crystal & functional & free energy of segregation to grain boundaries [eV] \\
\hline
I-doped hcp-Co at 600 K & ML-r²SCAN & -1.16 \\
Sn-doped Mo at 600 K & ML-r²SCAN & -0.92 \\
O-doped Ti at 900 K & ML-r²SCAN & -0.07 \\
Ti-doped Cu at 600 K & ML-r²SCAN & -0.44 \\
P-doped Al at 700 K & ML-r²SCAN & -0.57 \\
Si-doped hcp-Co at 800 K & ML-r²SCAN & -0.25 \\
Hg-doped Al at 650 K & ML-r²SCAN & -0.43 \\
Li-doped W at 650 K & ML-r²SCAN & -0.82 \\
Br-doped Cu at 800 K & ML-r²SCAN & -1.10 \\
S in Ti at 600 K & ML-r²SCAN & -0.49 \\
Ga-doped Pt at 750 K & ML-r²SCAN & -0.09 \\
P-doped Al at 900 K & ML-r²SCAN & -0.56 \\